Machine-learning estimates, not calculations

ML-HSE06 gives the complex formed by Sr at the Hf position and Re at the Hf position in polar orthorhombic hafnium oxide [Pca21, orthorhombic] (remark: shallow levels aren't counted) a transition level above valence band (-1/-2) of 4.23 eV. ML-predicted HSE06 predicts that the complex formed by a vacant Sb site and C at the Sb position in zinc-blende gallium antimonide [F-43m, cubic] (remark: shallow levels aren't counted) has a transition level above valence band (0/-2) of 0.6 eV. estimated HSE06 gives Ge on Si's site next to Pd on Si's site in diamond cubic Si [Fd-3m] (remark: shallow levels aren't counted) a transition level above valence band (0/-1) of 0.94 eV. estimated HSE06 gives the complex formed by N at the S position and Be at the Mo position in 2H-molybdenum disulfide [P63/mmc, hexagonal] (remark: shallow levels aren't counted) a transition level above valence band (-1/-2) of 0.86 eV. surrogate HSE06 predicts that the complex formed by Be at an interstitial site and Sb at the Si position in α-quartz silica (remark: shallow levels aren't counted) has a transition level above valence band (+3/+1) of 1.8 eV. ML-HSE06 predicts that the complex formed by a vacant N site and Sr at the Si position in disilicon dinitride oxide [Cmc21, orthorhombic] (remark: shallow levels aren't counted) has a transition level above valence band (-2/-3) of 5.6 eV. ML-estimated HSE06 gives the complex formed by Sn at the Y position and Ga at the O position in cubic yttrium oxide [Ia-3, cubic] (remark: shallow levels aren't counted) a transition level above valence band (+4/+2) of 2.24 eV. ML-estimated HSE06 gives the complex formed by a vacant Se site and Al at the Zn position in zinc-blende ZnSe [F-43m, cubic] (remark: shallow levels aren't counted) a transition level above valence band (+3/+1) of 0.98 eV. ML-predicted HSE06 predicts that As on N's site next to Re on Ga's site in wurtzite GaN [P63mc] (remark: shallow levels aren't counted) has a transition level above valence band (+1/0) of 2.51 eV. ML-predicted HSE06 gives the complex formed by Ni at an interstitial site and Mn at an interstitial site in magnesium oxide [Fm-3m, cubic] (remark: shallow levels aren't counted) a transition level above valence band (+3/+2) of 2.63 eV. ML-estimated HSE06 gives the complex formed by W at the Al position and Na at the Al position in zinc-blende aluminum arsenide [F-43m, cubic] (remark: shallow levels aren't counted) a transition level above valence band (+1/0) of 0.9 eV. ML-predicted HSE06 predicts that the complex formed by Sr at the Hf position and C at the O position in ordered Hf0.5Zr0.5O2 [Pc, monoclinic] (an ordered alloy) (remark: shallow levels aren't counted) has a transition level above valence band (+4/+2) of 2.86 eV. ML-predicted HSE06 gives the complex formed by S at the O position and Br at the O position in zirconium silicate [I41/amd, tetragonal] (remark: shallow levels aren't counted) a transition level above valence band (+5/+3) of 0.46 eV. ML-predicted HSE06 gives the complex formed by C at the Se position and Ba at the W position in 2H-tungsten diselenide (remark: shallow levels aren't counted) a transition level above valence band (-1/-2) of 0.94 eV. estimated HSE06 predicts that the complex formed by Be at an interstitial site and P at the Ge position in hexagonal germanium dioxide (remark: shallow levels aren't counted) has a transition level above valence band (+3/+1) of 3.11 eV. ML-HSE06 predicts that the complex formed by Cl at an interstitial site and Mo at the Ce position in ceria (CeO2) (remark: shallow levels aren't counted) has a transition level above valence band (+5/+3) of 0.25 eV. ML-HSE06 predicts that the complex formed by F at an interstitial site and Re at the Si position in 4H-silicon carbide (remark: shallow levels aren't counted) has a transition level above valence band (-1/-2) of 3.04 eV. ML-HSE06 predicts that the complex formed by interstitial O and Li at the La position in A-lanthanum oxide (remark: shallow levels aren't counted) has a transition level above valence band (-2/-4) of 2.51 eV. ML-estimated HSE06 gives Ge on B's site next to Mg on B's site in h-BN [P63/mmc] (remark: shallow levels aren't counted) a transition level above valence band (0/-1) of 4.14 eV. ML-HSE06 gives the complex formed by Cu at the Sn position and Be at the Sn position in cassiterite (tin dioxide) (remark: shallow levels aren't counted) a transition level above valence band (+1/0) of 0.5 eV. surrogate HSE06 predicts that the complex formed by Te at the S position and Cd at the W position in 2H-tungsten disulfide (remark: shallow levels aren't counted) has a transition level above valence band (0/-1) of 0.42 eV. surrogate HSE06 predicts that the complex formed by O at an interstitial site and a S substitutional in carbon [Fd-3m, cubic] (remark: shallow levels aren't counted) has a transition level above valence band (+2/0) of 1.06 eV. estimated HSE06 predicts that the complex formed by O at the P position and Ge at the Ga position in zinc-blende gallium phosphide [F-43m, cubic] (remark: shallow levels aren't counted) has a transition level above valence band (0/-2) of 2.21 eV. ML-predicted HSE06 gives the complex formed by F at the Te position and Cl at the Te position in sphalerite-type cadmium telluride (remark: shallow levels aren't counted) a transition level above valence band (+2/0) of 1.21 eV.